Predictions of a model fitted to DFT for known or invented materials:

[ML-r²SCAN+rVV10 and r²SCAN] triclinic LaY2SbSe4S2 (space group #2): Fröhlich coupling constant α for electrons = 1.51
[ML-r2SCAN] monoclinic CaScAlSiO6 (space group #5): Fröhlich coupling constant α for electrons = 6.2
[ML-r²SCAN+rVV10 and r²SCAN] cubic Sr6ZrSe8 (space group #225): Fröhlich coupling constant α for electrons = 2.47
[ML-r2SCAN] tetragonal BeZnSi2As4 (space group #82): Fröhlich coupling constant α for electrons = 0.113
[ML-r2SCAN] monoclinic SrCdB2O5 (space group #15): Fröhlich coupling constant α for electrons = 2.59
[ML-r2SCAN] Gd2MoPb3Se2Cl2O11 (space group P-1): Fröhlich coupling constant α for electrons = 6.5
[ML-r2SCAN] rhombohedral Mg2BN2Br (space group #166): Fröhlich coupling constant α for electrons = 1.60
[ML-r2SCAN] ScP5 (space group P21/m): Fröhlich coupling constant α for electrons = 0.139
[ML-r2SCAN] tetragonal BaZnAsCl (space group #129): Fröhlich coupling constant α for electrons = 1.09
[ML-r2SCAN] monoclinic Ca5ZrCd2Ge7O23 (space group #11): Fröhlich coupling constant α for electrons = 2.26
[ML-r2SCAN] rhombohedral Cs2Sn(ClO3)6 (space group #148): Fröhlich coupling constant α for electrons = 7.4
[ML-r2SCAN] monoclinic LiTbP4O12 (space group #15): Fröhlich coupling constant α for electrons = 2.37